* CuZn(110) on NaCl(001) (rock salt structure): ML-r²SCAN+rVV10 with HSE06 band edges electron barrier height 3.44 eV
* Ga(010) coating on NaTaO<sub>3</sub>(010): ML-r²SCAN+rVV10 with HSE06 band edges electron barrier height 0.34 eV
* Sb(0001) coating on Zr-terminated CaZrO<sub>3</sub>(010): ML-r²SCAN+rVV10 with HSE06 band edges electron barrier height 3.02 eV
* TiN(001) coating on La-terminated La<sub>2</sub>SiO<sub>5</sub>(010): ML-r²SCAN+rVV10 with HSE06 band edges electron barrier height 1.43 eV